Estimates from a network trained on simulations for materials that may not exist

hexagonal CeCo3Sb2(0001) (P6/mmm) by ML-RPBE -> surface energy γ 0.86 J/m2
SrIn2GeO6 (Ibca) by ML-r²SCAN -> formation energy per atom -2.11 eV per atom
monoclinic In(TeO3)H (P21/c), V_In[0], indium chemical potential at its upper limit by ML-r2SCAN+rVV10 -> E_f 7.06 eV
monoclinic Nb2Si (C2/m) by ML-r2SCAN+D4 -> estimated band gap E_g 0.00 eV